Estimates for ideal, clean interfaces

compound; method; remark; W_sep [J/m^2]
Nb5Si3 (101) [I4/mcm]/K3P (10-10) [P6_3/mmc] interface; ML-predicted r2SCAN+rVV10; this method failed a lab check: work of separation; 1.2
SnO2 (100) [P4_2/mnm]/MgAl2Se4 (0001) [R-3m] interface; ML-predicted r2SCAN+rVV10; -; 0.3
V (110)/scheelite-type PbWO4 (001); ML-predicted r2SCAN+rVV10; this method failed a lab check: a work of adhesion's change between two substrates; 2.6
P212121 BeO2H2(001) on R-3m BaTiF6(11-20); ML-predicted r2SCAN+rVV10; -; 0.5
NbN (10-10) [P-6m2]/PrAlO3 (10-14) [R-3c] interface; ML-predicted r2SCAN+rVV10; this method failed a lab check: work of separation; 1.4
Cr3C2 (001) [Pnma]/BaGeO3 (001) [P2_12_12_1] interface; ML-predicted r2SCAN+rVV10; this method failed a lab check: work of separation; 1.3
NdAlO3 (10-14) [R-3c]/Sc2S3 (001) [Fddd] interface; ML-predicted r2SCAN+rVV10; -; 1
P6/mmm YB2(11-20) on C2/m MgV2O6(001); ML-predicted r2SCAN+rVV10; this method failed a lab check: work of separation; 2.3